# A fitted model's guesses for known or invented materials

TaSi on amorphous ZrO2 was studied in ML-DFT (r2SCAN) (remark: a learned potential made the glass), where its unrelaxed work of separation equals 1.97 J/m².